# Output of a DFT surrogate for materials that may not exist (not first-principles results)

Within ML-r²SCAN, Mg3CoGa3Pt2 (P-62m, No. 189) is found to have an average interband contribution to Im(ε) in the 800–2500 nm range of 49.
Y6Rh5Ga (Immm, No. 71) was studied in ML-r²SCAN, where its average interband contribution to Im(ε) in the 800–2500 nm range equals 38.